Approximate values from a learned model for materials that may not exist

Cu3AlO3F3 (R3, no. 146) by ML-HSE06 -> high-frequency dielectric constant 3.0
Rb3Sc(OH)6 (R-3c) by ML-r2SCAN -> high-frequency dielectric constant 2.6